Sc21Si21Ni29PtRh2 [Cm]; ML-r²SCAN; formation enthalpy -0.9 eV per atom
Li10U2SnIrS11 [P-1], Al on Sn's site, in the growth that favours it most; ML-r²SCAN+rVV10 with HSE06 band edges (remark: further charges may be stable); formation energy ΔE<sub>f</sub> with the Fermi level at the center of the bandgap 1.2 eV
KBa<sub>23</sub>Bi<sub>15</sub>O<sub>60</sub>(SO<sub>4</sub>) [R3m], (10-17) slab, from the bulk band edges; ML-r²SCAN; ionization potential 4.8 eV
Zr<sub>2</sub>Ti<sub>4</sub>Co<sub>3</sub>N<sub>3</sub> [C2/c]; ML-r²SCAN; plasma frequency 1.9 eV
Sc<sub>7</sub>Cl<sub>12</sub> [R-3], (40-41) slab; ML-r²SCAN+D4; ionization potential 4.0 eV
amorphous Hf52Al20Si16Sr12 oxide; ML-r²SCAN+rVV10 (remark: a learned potential made the glass); density 6.6 g/cm3
amorphous Si63Ta37 oxide; ML-r²SCAN (remark: a learned potential made the glass); estimated bandgap with tail states 4.1 eV
Cs<sub>4</sub>Si<sub>3</sub>Sn<sub>3</sub>BP<sub>7</sub> [Pbcm]; ML-r²SCAN+rVV10; effective mass (holes) 1.9 mₑ
La<sub>3</sub>Fe<sub>4</sub>Ni<sub>2</sub> [C2/m]; ML-r²SCAN; formation enthalpy 0.0 eV per atom
Sr<sub>2</sub>ScSbO<sub>6</sub> [P2<sub>1</sub>/c], vacant O site; ML-r²SCAN with HSE06 band edges (remark: further charges may be stable); (1+/0) level relative to the valence band maximum 2.7 eV
GdSc<sub>7</sub>O<sub>12</sub> [I2<sub>1</sub>2<sub>1</sub>2<sub>1</sub>]; ML-r²SCAN (remark: without LO-TO splitting); highest-frequency Γ mode without LO–TO splitting 664 cm^-1
ordered Mg<sub>0.5</sub>Zn<sub>0.5</sub>S [Cm], Zn/Mg site exchange, charge: 0; ML-r²SCAN; formation energy of a pair of neighbouring anti-site defects -0.1 eV
junction between In<sub>0.8125</sub>Ga<sub>0.1875</sub>As<sub>0.75</sub>Sb<sub>0.25</sub> and Ga<sub>0.4375</sub>Al<sub>0.5625</sub>Sb, (001) orientation, at the in-plane lattice constant of GaAs<sub>0.1875</sub>Sb<sub>0.8125</sub>; ML-HSE06+SOC (remark: this method failed a lab check); band offset VBM(In<sub>0.8125</sub>Ga<sub>0.1875</sub>As<sub>0.75</sub>Sb<sub>0.25</sub>) − VBM(Al<sub>0.5625</sub>Ga<sub>0.4375</sub>Sb) -0.2 eV
AgPtH<sub>2</sub>Cl<sub>8</sub> [P-1]; ML-r²SCAN+rVV10; CBM effective mass 8 mₑ
In<sub>5</sub>Ga<sub>5</sub>As<sub>8</sub>N<sub>2</sub> [R3c]; ML-r²SCAN+rVV10; formation enthalpy -0.3 eV per atom
amorphous SiO2/HfO2 with an oxide layer of 75% Mg and 25% Y; ML-r²SCAN (remark: a learned potential made the glass; this method failed a lab check; the HfO2 is largely crystalline); shift in threshold voltage -0.37 V